Surrogate-model predictions:

* amorphous Si26.5Ta5.8O67.6: ML-r2SCAN with HSE06's shift (remark: a learned potential made the glass; this method failed a lab check) estimated Tauc band gap 5.61 eV
* CaPdF6(01-12) [R-3]/CaCO3(0001) [R-3c] interface: ML-r2SCAN+rVV10 with HSE06 band edges valence band offset (film relative to the substrate) -2.35 eV